Surrogate-model predictions for possibly hypothetical materials (not simulated directly)

Calculations on an oxygen vacancy defect in argentic nitrate (space group C2/c) with ML-r²SCAN with HSE06 band edges (remark: further charges may be stable) yield a transition level above valence band (+1/0) of 0.48 eV.

With ML-r²SCAN+rVV10, we obtain for CsK2VTe4 (space group Cmc21) an estimated band gap of 0.84 eV.

With ML-r²SCAN+rVV10, we obtain for amorphous Al2O3–SiO2–TiO2 (68.1 mol% Al2O3, 25.2 mol% SiO2, 6.7 mol% TiO2) (remark: a learned potential made the glass) a density of 3.09 g/cm³.

With an ML model of the study of adsorption in HSE06 (starting from r²SCAN's structures), we obtain for the (110) surface plane of iron(III) vanadate (space group Cmmm) an adsorption energy of H by HSE06 of -1.13 eV.